Estimates, from a fitted model

Columns: ML-estimated highest optical phonon frequency [cm⁻¹]; ML-estimated melting temperature T_m [K]; ML-estimated mean atomic volume [Å³]; ML-estimated energy of formation [eV/atom]
Dy2Sr3Ge4: 211, 1726, 26.9, -0.79
RhFeGe2O7: 865, 1470, 11.37, -1.64
Te3Mo3Br: 292, 1175, 25.1, -0.41
KFeO3: 718, 1016, 13.91, -1.46
P-6c2 RbSb(GeO3)3: 963, 1531, 15.18, -1.89
Sc2SnO4: 657, 1836, 13.41, -3.17
Te3S8: 396, 529, 26.2, 0.00
LiAs(SiO3)2: 1125, 981, 12.01, -2.56